Estimates, from a fitted model

For each compound: ML-estimated Debye temperature [K]; ML-estimated fusion temperature [K]
LuIrCu4 (#216), 280 1490
Ni3Ge5Ir2, 316 1278
YbN2Sn (#225), 377 1922
BaIn2, 193 1182
Hf11Al6Mo3, 296 1853
Al9NiV, 475 1211
Ni6W6C0.7Ge0.3, 401 1953
HoNb12Co4Si3C2, 416 2064
SrLi9Y3Ag4Sb8, 265 1360
Sb0.12P0.0007Sn0.85PtBi0.0343, 216 1327
Zn9CrN8, 463 1566
Cr1.21Se0.1Te1.9, 212 1239
Eu2Zn, 153 866
EuMnAsO, 259 1586
K2NiH4, 270 692
Cs3Dy2Re2As13, 197 1341